## monoclinic TiAlGa2Pd in P2/m
ML-r2SCAN meta-GGA results
bulk modulus: 124 GPa

## Mo(110) coating on Si-terminated CoSi(111)
ML-r²SCAN+rVV10 results
remark: this method failed a lab check
work of separation: 4.54 J/m²